Machine-learning estimates, not calculations

1. C (Fd-3m), Ga on the C sublattice paired with Re substituting for C at nearest-neighbour distance: ML-predicted HSE06 binding energy of the +2 complex 3.84 eV
2. alpha-quartz SiO2 (P3221), nearest-neighbour configuration of Na at an interstitial site and P occupying one Si site: ML-HSE06 binding energy (attraction positive) for P_Si(+1) + Na_i(+1) → P_Si–Na_i(+2) -1.29 eV
3. 4H-SiC, Sc occupying one Si site and an extra K atom between lattice sites on neighbouring sites: estimated HSE06 energy lowering upon pairing, Sc_Si(0) + K_i(+1) → Sc_Si–K_i(+1) 0.49 eV
4. c-Si, interstitial C next to interstitial Na: estimated HSE06 reaction energy gain for C_i(-1) + Na_i(+1) + e⁻ → C_i–Na_i(-1) 1.12 eV
5. Hf0.5Zr0.5O2 in hafnia's polar orthorhombic form, with Hf and Zr in alternate (001) planes, Lu_Zr-Zn_Zr pair: surrogate HSE06 binding energy (Fermi level at the host's own trapped hole's level) 0.72 eV
6. polar orthorhombic HfO2, complex of a single Ti atom replacing Hf and Mo occupying one Hf site at nearest-neighbour separation: estimated HSE06 binding energy (positive if they attract) (Mo_Hf(-1) + Ti_Hf(-2) → Mo_Hf–Ti_Hf(-3)) -0.08 eV
7. corundum (Al2O3), 1NN complex of N at a site normally held by O with W occupying one Al site: surrogate HSE06 binding energy for E_F pinned at the conduction band's bottom -0.78 eV
8. monoclinic ZrO2, complex of P occupying one Zr site and an extra Be atom between lattice sites at nearest-neighbour separation: ML-predicted HSE06 defect-pair binding energy for P_Zr(+1) + Be_i(+2) → P_Zr–Be_i(+3) 0.68 eV
9. wurtzite AlN, single Zn atom replacing Al directly beside As substituting for N: ML-HSE06 charge-neutral pair binding energy 1.63 eV
10. wurtzite GaN, 1NN complex of a single Y atom replacing Ga with Be at a site normally held by Ga: ML-HSE06 reaction energy gain for Be_Ga(-1) + Y_Ga(0) → Be_Ga–Y_Ga(-1) 0.2 eV
11. wurtzite ZnO (P63mc), As on O's site next to Zn on O's site: ML-predicted HSE06 binding energy, neutral complex from neutral partners 1.83 eV
12. In0.5Ga0.5As, with In and Ga in alternate (001) planes (the real alloy is mostly random), Al on In's site next to Mn on In's site: ML-predicted HSE06 pair binding energy for a Fermi level at the valence band's top -0.03 eV
13. diamond-cubic Ge, Ti on Ge's site next to Zn on Ge's site: ML-predicted HSE06 fixed-charge binding energy for Ti_Ge(0) + Zn_Ge(-2) → Ti_Ge–Zn_Ge(-2) 0.03 eV
14. SiGe, ordered as zinc blende (the real alloy is random), Al on Si's site next to As on Si's site: estimated HSE06 neutral-state association energy 1.4 eV
15. bixbyite In2O3, K at an interstitial site in the first coordination shell of substitutional Ti on the In site: ML-estimated HSE06 binding energy of the pair in charge state +2 -0.19 eV
16. β-Ga2O3, first-neighbour pair formed by La occupying one Ga site and La occupying one Ga site: estimated HSE06 binding energy associated with La_Ga(0) + La_Ga(0) → La_Ga–La_Ga(0) 0.06 eV
17. zinc-blende InP (F-43m), Be_In-Cr_i complex: surrogate HSE06 binding energy, neutral complex from neutral partners 1.76 eV